# Machine-learning estimates for known or invented materials

formula, space group, functional, result
lead-zinc melilite (Pb2ZnSi2O7), -, ML-DFT-r2SCAN, clamped-ion permittivity ε∞ computed with the r2SCAN functional 3.7
CsTl(SO4)2, P-3, ML-DFT-HSE06, ε_inf 2.6
Ca3 Pb4 S7, R3, ML-DFT-r2SCAN, clamped-ion permittivity ε∞ computed with the r2SCAN functional 8.0
H3 Hg2 Re9 Te26, P4/nbm, ML-DFT-r2SCAN, clamped-ion permittivity ε∞ computed with the r2SCAN functional 13
MgTi2O4, P21, ML-DFT-HSE06, ε_inf 4.4
Mg1 S2 Se1 Zn2, Cmc2_1, ML-DFT-HSE06, ε_inf 4.8
Al5 As4 O16, P-1, ML-DFT-HSE06, ε_inf 3.0
Bi1 O19 Ta7, P-6c2, ML-DFT-HSE06, ε_inf 5.0